Learned estimates of DFT results.

- PtAlPO6 (space group P42nm): ML-r2SCAN E_coh (SOC) 5.3 eV per atom
- Ba2AgZn (space group P4/mmm): ML-r2SCAN E_coh (SOC) 2.3 eV per atom
- WCo3Pd12 (space group R-3): ML-r2SCAN E_coh (SOC) 4.4 eV per atom
- CaMg4P5 (space group Immm): ML-r2SCAN+rVV10 E_coh (SOC) 3.5 eV per atom
- Li10I5Br5Cl2 (space group F-43m): ML-r2SCAN+rVV10 E_coh (SOC) 2.9 eV per atom
- PdAuAs2 (space group P-3m1): ML-r2SCAN E_coh (SOC) 3.5 eV per atom
- MgSc2Sb (space group Cmcm): ML-r2SCAN+rVV10 E_coh (SOC) 3.8 eV per atom
- CaBaBe3 (space group Pmm2): ML-r2SCAN E_coh (SOC) 2.9 eV per atom
- CuGa2Sn2 (space group P4/mbm): ML-r2SCAN E_coh (SOC) 2.9 eV per atom
- Mo2GaO2 (space group Cm): ML-r2SCAN E_coh (SOC) 5.2 eV per atom
- Cs4HgF6 (space group R-3c): ML-r2SCAN E_coh (SOC) 3.3 eV per atom
- Ti2Ni3Pd3 (space group P3m1): ML-r2SCAN E_coh (SOC) 4.9 eV per atom
- UCo2Ge2 (space group P4/nmm): ML-r2SCAN E_coh (SOC) 4.7 eV per atom
- MnFe2B2 (space group P-3m1): ML-r2SCAN E_coh (SOC) 5.2 eV per atom
- Si5NiPt4 (space group P4/mmm): ML-r2SCAN E_coh (SOC) 5.3 eV per atom
- Ta14Nb3Fe9Mo3W (space group P4mm): ML-r2SCAN E_coh (SOC) 6.5 eV per atom
- TiMgZnAl (space group Pmmm): ML-r2SCAN E_coh (SOC) 3.1 eV per atom
- Ba5RhAu2O (space group Cmc2_1): ML-r2SCAN E_coh (SOC) 3.8 eV per atom
- Y2PtCu3Ta4 (space group P-4m2): ML-r2SCAN E_coh (SOC) 5.8 eV per atom
- CsZr28Se30 (space group Pmm2): ML-r2SCAN+rVV10 E_coh (SOC) 5.6 eV per atom
- CuSnAsSe3 (space group P2_1/m): ML-r2SCAN+rVV10 E_coh (SOC) 3.2 eV per atom
- Th2IrCu3Si4 (space group P2_1/m): ML-r2SCAN E_coh (SOC) 5.5 eV per atom
- CuAu3Pd4 (space group R-3m): ML-r2SCAN E_coh (SOC) 4.0 eV per atom
- Hf4NiN2 (space group Cmcm): ML-r2SCAN E_coh (SOC) 6.8 eV per atom
- WZr5Si3 (space group P6_3/mcm): ML-r2SCAN E_coh (SOC) 6.1 eV per atom
- Ti2As (space group Cmcm): ML-r2SCAN E_coh (SOC) 4.9 eV per atom
- Y4GaAlO9 (space group Aea2): ML-r2SCAN E_coh (SOC) 6.7 eV per atom
- V6CoRh (space group Pm-3): ML-r2SCAN E_coh (SOC) 5.0 eV per atom
- Pt12Al5 (space group I4/m): ML-r2SCAN E_coh (SOC) 5.4 eV per atom
- HfSiSn3Pd6 (space group R-3): ML-r2SCAN E_coh (SOC) 4.6 eV per atom
- Li4RuAsO6 (space group C2): ML-r2SCAN E_coh (SOC) 4.5 eV per atom
- ZnInAg2Au12Se10 (space group I222): ML-r2SCAN+rVV10 E_coh (SOC) 3.3 eV per atom